Predictions of a model fitted to DFT for known or invented materials (not calculations).

Be₂PoTe (Pmc2₁, No. 26) / ML-HSE / formation energy -0.32 eV/atom
AlHS (P-6m2, No. 187) / ML-r²SCAN / formation energy -0.64 eV/atom
ordered Sc₅Te₁.₅Se₄.₅ (C2/m, No. 12) / ML-r²SCAN / formation energy -1.78 eV/atom
Sc3Al9Cu8Rh4 (P4mm) / ML-r²SCAN / formation energy -0.59 eV/atom